Estimates only: a machine-learned model predicted what each named method would give, and no value below is a calculation or measurement. Some random noise has been added.

We report the ML-HSE binding energy (positive if they attract) (between neutral defects) for the vacancy–gold complex (V_O–Au_i) in fluorite ceria as 3.5 eV.
Using ML-HSE, we find that the binding energy (positive if they attract) (between neutral defects) for the S-Re pair (S_O–Re_Si) in alpha-quartz SiO2 (#154) is 2.0 eV.
For a system consisting of Bi on S's site next to Cr on Mo's site in 2H-MoS2 (P63/mmc), the ML-HSE pair binding energy (isolated defects minus complex) for neutral pair from neutral constituents is about 0.8 eV.
System: the (Tiᵢ–Agᵢ) defect complex in fluorite CeO₂; functional: ML-HSE; E_bind (energy cost of separating the pair) for neutral defects: 0.9 eV.
For the binding energy Eb for neutral defects (positive = bound) for a defect pair of the B interstitial and substitutional O on the Se site in zincblende zinc selenide, the ML-HSE value is 3.5 eV.
Based on ML-HSE, the neutral-pair binding energy (positive when the pair is more stable than its separate neutral parts) for 1L WS$_{2}$ with selenium occupying one S site sitting right next to a single silver adatom is estimated at about 0.6 eV.
Method: ML-HSE; property: binding energy (positive if they attract) (between neutral defects); structure: a pair made of a Ta interstitial defect and Ba on the Ti site in tetragonal SrTiO3; value: 4.5 eV.
The binding energy (neutral defects, positive if bound) that ML-HSE assigns to bismuth replacing oxygen neighboring scandium replacing germanium (BiO–ScGe) in α-quartz germanium oxide is 2.9 eV.
Modelling a defect pair of interstitial Ta and a Br atom occupying a S lattice site in zinc-blende SZn (F-43m, cubic) with ML-HSE, one finds that the complex binding energy (neutral pair from neutral constituents, isolated defects minus complex) is 0.6 eV.
Method: ML-HSE; property: binding energy (positive if they attract) (between neutral defects); structure: interstitial Pt next to interstitial Sc in hexagonal La2O3 (P-3m1); value: 1.5 eV.
Result for a v_{Sr}-F_{O} pair in antiferrodistortive strontium titanate, ML-HSE level, binding energy (positive if they attract) (between neutral defects): 3.0 eV.
Evaluating the association energy (> 0 is attractive) for neutral pair from neutral constituents for a vacancy of C next to Cr on C's site in C (Fd-3m) with ML-HSE gives 6.10 eV.
With ML-HSE, the binding energy (neutral defects, positive = bound) for an Au–Co defect pair (Au_{Zr}–Co_{i}) in monoclinic zirconia is about 4.3 eV.
In ML-HSE, the pairing energy (energy cost of separating the pair) for neutral pair from neutral constituents associated with vanadium at the Mo position complexed with a Cl interstitial in 2H-moly disulfide is 0.6 eV.
With ML-HSE, the binding energy for neutral pair from neutral constituents (energy released on pairing) for nitrogen replacing oxygen neighboring a chromium interstitial (N_O–Cr_i) in cassiterite (stannic oxide) is 3.6 eV.
What does ML-HSE give for the complex binding energy (neutral pair from neutral constituents, positive means attraction) of a defect pair of substitutional Te on the P site and substitutional Cr on the In site (Te_{P}–Cr_{In}) in zinc-blende indium monophosphide? 0.1 eV.
